Estimates, from a fitted model

# ML-estimated band gap [eV]; ML-estimated enthalpy of formation [eV per atom]; ML-estimated melting temperature T_m [K]
AgSbO2 = 2.56 -0.99 944
HfS1.33Te0.67 = 0.89 -1.52 1743
SeSrN2 = 2.33 -0.62 907
Sr0.98Ca0.02La2Ti3O10 = 3.36 -3.55 1954
SmW3N7 = 1.30 -0.65 1903
Nb0.3V0.7PSe4 [C2/m] = 0.86 -0.49 1021
CsEuPSe4 = 1.96 -1.22 1009
Zn0.9Mg0.1OP0.06 = 3.45 -1.94 1826